Output of a DFT surrogate for materials that may not exist (not simulated directly):

ML-r2SCAN+rVV10 run on trigonal Gd4Hf3Na6S4Te11 (P3) finished: effective mass of electrons = 0.87 mₑ